About these data: all values are estimated by a machine-learned model of the named method and are neither calculated nor measured. Some random noise has been added.

The stepwise interstitial binding energy for a single platinum interstitial attached to a single Sn4V defect in diamond cubic silicon (remark: all defects neutral), according to estimated hybrid DFT (HSE06), is 1.5 eV.
The estimated hybrid DFT (HSE06) prediction for the association energy (neutral defects, positive if bound) of the W(i)-La(Si) associate in zinc blende SiGe (F-43m, No. 216, ordered mixed crystal) is 1.7 eV.
Evaluating the binding energy of the complex for neutral defects (energy cost of separating the pair) for a complex of an interstitial vanadium atom and N at the O position in cassiterite (tin(IV) oxide) with estimated hybrid DFT (HSE06) gives 3.36 eV.
According to estimated hybrid DFT (HSE06), the E_b (neutral pair from neutral constituents, energy cost of separating the pair) for substitutional Ni next to substitutional Sr (Ni(Ge)–Sr(Ge)) in diamond-cubic germanium (Fd-3m) equals 1.87 eV.
The estimated hybrid DFT (HSE06) functional places the association energy for neutral pair from neutral constituents (energy cost of separating the pair) for a complex of Co at an interstitial site and Li at an interstitial site in zinc-blende SiGe (compositionally ordered alloy) at 0.77 eV.
Note on In on Ti's site next to Si on O's site in anatase TiO2 (I41/amd): binding energy E_b for neutral pair from neutral constituents (positive = bound) with estimated hybrid DFT (HSE06) is 0.9 eV.
Estimated DFT (r2SCAN) | the Ta/Ge(001) heterointerface hosting the tellurium-on-Ge substitution (remark: an idealized interface) | interface segregation energy | -2.47 eV
Going by estimated r²SCAN+rVV10, the relaxed work of separation (cost per unit area of detaching the film, with the impurity on the more favourable face) for the interface between Pb(001) and tugarinovite-structured WO2(111) containing 1.1e15 atoms/cm² of chromium (remark: this method has passed no lab check, and failed one on pairs that react) should be 1.56 J/m^2.
